Surrogate-model predictions

According to estimated r²SCAN+rVV10, hexagonal Re(10-10)/bcc W(110) has an ideal work of separation (W_sep) of 5.98 J/m2. According to estimated r²SCAN+rVV10, R-3c LaAlO3(01-12) on Fdd2 Ag2O3(010) has an ideal work of separation (W_sep) of 2.11 J/m2. According to estimated r²SCAN+rVV10, P63/mmc BaAgP(0001) on P63/mmc Al5C3N(0001) has an ideal work of separation (W_sep) of 0.59 J/m2. At the estimated r²SCAN+rVV10 level, bcc Li(110)/tetragonal GeO2(110) (remark: this method failed a lab check: work of separation) shows an ideal work of separation (W_sep) of 2.36 J/m2. According to estimated r²SCAN+rVV10, Pm-3m SrTiO3(100) on I-4 ZnAl2Se4(001) has an ideal work of separation (W_sep) of 1.52 J/m2. At the estimated r²SCAN+rVV10 level, Pa-3 CuS2(100) on Pa-3 PdAs2(100) shows an ideal work of separation (W_sep) of 1.19 J/m2. At the estimated r²SCAN+rVV10 level, Fm-3m PbF2(111) on Cmm2 V2MoO8(010) shows an ideal work of separation (W_sep) of 0.86 J/m2. According to estimated r²SCAN+rVV10, tetragonal Sr2Nb5O9(001)/brownmillerite Ba2In2O5(100) (remark: this method failed a lab check: work of separation) has an ideal work of separation (W_sep) of 2.04 J/m2.